monolayer antimonene on Mo(111) by ML-r²SCAN+rVV10 with HSE06 band edges (remark: this method failed a lab check) -> φ_Bn 1.0 eV